Estimated by a model fitted to DFT

ML-r²SCAN+rVV10 run on TbHg(110) [Pm-3m] with an YRh₂(111) [Fd-3m] overlayer finished: work of separation per unit area = 2.97 J/m²
ML-r²SCAN+rVV10 run on P63/mmc CuAlO2(11-20) on P63/mmc K3P(0001) finished: work of separation per unit area = 0.57 J/m²
ML-r²SCAN+rVV10 run on terbium vanadate (110) [I4₁/amd] with a PdHg(101) [P4/mmm] overlayer (remark: this method failed a lab check: work of separation) finished: work of separation per unit area = 0.77 J/m²
ML-r²SCAN+rVV10 run on sodium(100) [Im-3m] with a Pt₂Ge₃(100) [Pnma] overlayer finished: work of separation per unit area = 1.39 J/m²
ML-r²SCAN+rVV10 run on AgMg(110) on Mo5Si3(101) (W5Si3 structure) (remark: this method has passed no lab check, and failed one on pairs that react) finished: interface separation energy = 2.43 J/m²
ML-r²SCAN+rVV10 run on vanadium diboride (10-11) [P6/mmm] with an iron monoboride (210) [Pnma] overlayer finished: work of separation per unit area = 3.52 J/m²
ML-r²SCAN+rVV10 run on PdCoO₂(01-12) [R-3m] with a ditungsten carbide (101) [Pbcn] overlayer finished: work of separation per unit area = 3.14 J/m²
ML-r²SCAN+rVV10 run on Ti-terminated titanium aluminum carbide 312 (0001) (312 MAX type) covered by ruthenium aluminide (110) (remark: this method has passed no lab check, and failed one on pairs that react) finished: interface separation energy = 4.9 J/m²
ML-r²SCAN+rVV10 run on lanthanum gallate (010) (orthorhombic perovskite type) covered by rhodium(111) (remark: this method failed a lab check: a work of adhesion's change between two substrates) finished: interface separation energy = 2.1 J/m²
ML-r²SCAN+rVV10 run on dicobalt boride (110) [I4/mcm] with a Ta₂Ni(110) [I4/mcm] overlayer finished: work of separation per unit area = 5.4 J/m²
ML-r²SCAN+rVV10 run on TaN-terminated tantalum nitride (11−21) (ε-TaN structure) covered by magnesium(0001) (remark: this method has passed no lab check, and failed one on pairs that react) finished: interface separation energy = 2.35 J/m²
ML-r²SCAN+rVV10 run on niobium(110) [Im-3m] with a SrPd₂(110) [Fd-3m] overlayer finished: work of separation per unit area = 3.2 J/m²
ML-r²SCAN+rVV10 run on indium fluoride (11-20) [R-3c] with a Pd₂B(101) [Pnnm] overlayer (remark: this method failed a lab check: work of separation) finished: work of separation per unit area = 0.55 J/m²
ML-r²SCAN+rVV10 run on Ta₃Al₂C(110) [P4₁32] with a cobalt aluminide (100) [Pm-3m] overlayer finished: work of separation per unit area = 5.44 J/m²
ML-r²SCAN+rVV10 run on P-6m2 TaN(10-10) on Pm-3m CuAu3(100) finished: work of separation per unit area = 1.82 J/m²
ML-r²SCAN+rVV10 run on scandium monogermanide (001) [Cmcm] with a silver subfluoride (10-10) [P-3m1] overlayer finished: work of separation per unit area = 2.49 J/m²
ML-r²SCAN+rVV10 run on TcP₃(100) [Pnma] with a platinum(II) sulfide (112) [P4₂/mmc] overlayer finished: work of separation per unit area = 1.99 J/m²
ML-r²SCAN+rVV10 run on I4/mmm In(110) on Pmc21 AlInN2(010) [wurtzite (10-10)] (remark: this method failed a lab check: work of separation) finished: work of separation per unit area = 1.6 J/m²
ML-r²SCAN+rVV10 run on rubidium iodide (110) [Fm-3m] with a hafnium triselenide (001) [P2₁/m] overlayer finished: work of separation per unit area = 0.25 J/m²
ML-r²SCAN+rVV10 run on nickel monoaluminide (110) [Pm-3m] with a pentatantalum trisilicide (110) [I4/mcm] overlayer finished: work of separation per unit area = 3.67 J/m²
ML-r²SCAN+rVV10 run on magnesium tungstate (110) [P2/c] with a CuBS₂(101) [I-42d] overlayer finished: work of separation per unit area = 0.66 J/m²
ML-r²SCAN+rVV10 run on niobium(100) [Im-3m] with a Nb₂Se₃(10-1) [P2₁/m] overlayer finished: work of separation per unit area = 2.57 J/m²
ML-r²SCAN+rVV10 run on beryllium fluoride (10-10) [P3₁21] with a titanium dioxide (100) [P4₂/mnm] overlayer finished: work of separation per unit area = 1.46 J/m²
ML-r²SCAN+rVV10 run on Cu₂CdSnTe₄(001) [I-42m] with a K₂MgH₄(001) [I4/mmm] overlayer finished: work of separation per unit area = 0.5 J/m²
ML-r²SCAN+rVV10 run on P6/mmm YSi2(10-10) on Cmcm TaB(010) finished: work of separation per unit area = 4.05 J/m²
ML-r²SCAN+rVV10 run on Ba₃SnO(100) [Pm-3m] with a Co₂FeAl(100) [Fm-3m] overlayer finished: work of separation per unit area = 2.37 J/m²
ML-r²SCAN+rVV10 run on P4132 Mo3Al2C(110) on Pm-3m KTaO3(110) (remark: this method failed a lab check: work of separation) finished: work of separation per unit area = 1.82 J/m²
ML-r²SCAN+rVV10 run on R-3m KErTe2(10-11) on I4/mcm KN3(112) finished: work of separation per unit area = 0.29 J/m²
ML-r²SCAN+rVV10 run on P4/mmm BaNb7O9(001) on Fm-3m VH2(110) finished: work of separation per unit area = 1.78 J/m²
ML-r²SCAN+rVV10 run on actinium(111) [Fm-3m] with a TiRu(100) [Pm-3m] overlayer finished: work of separation per unit area = 3.39 J/m²
ML-r²SCAN+rVV10 run on Cu₁₅Si₄(100) [I-43d] with a neodymium monotelluride (100) [Fm-3m] overlayer finished: work of separation per unit area = 1.66 J/m²
ML-r²SCAN+rVV10 run on lanthanum fluoride selenide (10-12) [P6₃/mmc] with a thallium indium diselenide (110) [I4/mcm] overlayer finished: work of separation per unit area = 0.87 J/m²